Estimated by a model fitted to DFT

formula  method  remark  result
R-3m SmSI(0001) on Pnma BeAl2O4(100)  estimated r²SCAN+rVV10  -  work of interfacial separation 0.36 J/m²
NdSe(100) [Fm-3m] deposited on CuAu(110) [P4/mmm]  estimated r²SCAN+rVV10  -  work of interfacial separation 1.78 J/m²
Pnma Ru4Si3(001) on P63mc GaN(10-10)  estimated r²SCAN+rVV10  this method failed a lab check: work of separation  work of interfacial separation 2.41 J/m²
Ni(001) on ReB2(10−10) (rhenium diboride structure)  estimated r²SCAN+rVV10  this method has passed no lab check, and failed one on pairs that react  work of separation (WoS) 5.19 J/m²
Cs2O(0001) [R-3m] deposited on K2Se(111) [Fm-3m]  estimated r²SCAN+rVV10  -  work of interfacial separation 0.15 J/m²
P63/mmc Re(0001) on P213 PtAl(110)  estimated r²SCAN+rVV10  -  work of interfacial separation 3.61 J/m²
NiB(111) [Cmcm] deposited on RbLuS2(10-11) [R-3m]  estimated r²SCAN+rVV10  this method failed a lab check: work of separation  work of interfacial separation 0.47 J/m²
BeS(111)B [F-43m] deposited on RbHoO2(0001) [R-3m]  estimated r²SCAN+rVV10  -  work of interfacial separation 0.35 J/m²
V(110) [Im-3m] deposited on Li3P(0001) [P63/mmc]  estimated r²SCAN+rVV10  this method failed a lab check: work of separation  work of interfacial separation 1.42 J/m²
LaMg2(110) [Fd-3m] deposited on LiTa3O8(110) [C2/c]  estimated r²SCAN+rVV10  this method failed a lab check: work of separation  work of interfacial separation 1.53 J/m²
Ti(0001)/C54-type TiSi2(010) stack  estimated r²SCAN+rVV10  this method has passed no lab check, and failed one on pairs that react  work of separation (WoS) 4.17 J/m²
ScAl3(110) [Pm-3m] deposited on Ca3SnO(100) [Pm-3m]  estimated r²SCAN+rVV10  this method failed a lab check: work of separation  work of interfacial separation 1.11 J/m²